Rough figures, taken from calculations and perturbed at random

| compound | symmetry | system | method | remark | result |
|---|---|---|---|---|---|
| α-Al2O3 | - | mobile interstitial Zr with charge +4 | approximate r2SCAN | 2 of the search's elastic bands or relaxations gave no result, which could hide a lower path | migration energy (in all three dimensions) 4.21 eV |
| silicon | - | complex of an aluminum atom occupying a silicon site and an extra, interstitial carbon atom | approximate HSE06 | Al_Si–C_i can rearrange into a lower defect | binding energy at E_F = the conduction band's bottom 0.53 eV |
| zinc-blende InP | - | As on interstitial sites, q = +1 | approximate r2SCAN | The lowest form's or the saddle's largest moves, in the smaller cell and then in HSE06, add up to over 0.8 Å, so HSE06's value is less sure | activation energy for migration (in all three dimensions) 0.78 eV |
| InGaZnO4 | P2/m | Sn on In's site next to a vacancy of In, an ordered alloy | approximate HSE06 | Sn_In–v_In(+2) can rearrange into a lower defect; the host may rearrange around Sn_In–v_In(+2); a lower state of Sn_In–v_In(+2) may be missing; the host may rearrange around v_In(0) | binding energy of the +2 complex 0.67 eV |